Surrogate-model predictions

Formula & Theory & Remark & Work of separation (WoS) [J/m²] \\
\hline
tetragonal ZnP$_2$(001)/cubic KCl(100) stack & ML-r2SCAN+rVV10 & - & 0.25 \\
P-6m2 NbN(10-10) on P6/mmm SrAg5(10-10) & ML-r2SCAN+rVV10 & - & 1.95 \\
cubic LuMg(110)/cubic TiRe(100) stack & ML-r2SCAN+rVV10 & - & 4.46 \\
TiSi$_2$(001) [Fddd]/rhombohedral ScCl$_3$(0001) stack & ML-r2SCAN+rVV10 & this method failed a lab check: work of separation & 0.33 \\